These calculated values have been blurred a little, so none is exact.

Within approximate r2SCAN+rVV10 with HSE06 band edges, the conduction band offset (La<sub>2</sub>O<sub>2</sub>Te relative to Sb<sub>2</sub>Te<sub>3</sub>) for tetragonal La<sub>2</sub>O<sub>2</sub>Te(102)/rhombohedral Sb<sub>2</sub>Te<sub>3</sub>(0001) comes to 2.65 eV.
As for B substituting for Al, Ga or In at the In<sub>0.5</sub>Al<sub>0.5</sub>P/In<sub>0.5</sub>Ga<sub>0.5</sub>P(001) interface (1.55×10¹⁴ per cm²), the impurity segregation energy (interface minus bulk In<sub>0.5</sub>Al<sub>0.5</sub>P) with approximate DFT (r2SCAN) comes out at about -0.1 eV.
According to approximate r2SCAN+rVV10 with HSE06 band edges, the n-type Schottky barrier for Si<sub>3</sub>N<sub>4</sub>(10−10) (β-silicon nitride structure) covered by Os(0001) equals about 3.9 eV.
The approximate r2SCAN (Ansatz, on a learned potential's structure, mesh ang: 32) result for the energy of segregation per defect of a 3-fold supercell of the Σ11(113) grain boundary in copper with sulfur replacing the host atom at the most spacious site is about 0.03 eV.
The approximate PBE0 data give the (2+/1+) double donor level above the valence band for the Zn<sub>Sn</sub>-V<sub>O</sub> associate in rutile SnO<sub>2</sub> (P4<sub>2</sub>/mnm) as about 0.7 eV.
The approximate hybrid DFT (HSE06) barrier to long-range migration in three dimensions for migration of the Ni interstitial in bixbyite In<sub>2</sub>O<sub>3</sub> (Ia-3, +2 charge state, unpaired electrons: 2) is about 1.7 eV.
When the Be<sub>Ga</sub>-V<sub>Ga</sub> associate in wurtzite GaN (remark: Be_Ga–v_Ga(+1) can rearrange into a lower defect; the host may rearrange around Be_Ga–v_Ga(+1); Be_Ga–v_Ga(0) can rearrange into a lower defect; Be_Ga–v_Ga can rearrange into a lower defect) is treated with approximate DFT (r2SCAN), the (1+/0) donor level above the valence band is about -0.4 eV.
